Machine-learning estimates, not calculations

surrogate r2SCAN+rVV10 run on I4/m Ti5Te4(110) on I-42d CdSnAs2(110) (remark: this method failed a lab check: work of separation) finished: work of separation W_sep = 0.74 J/m2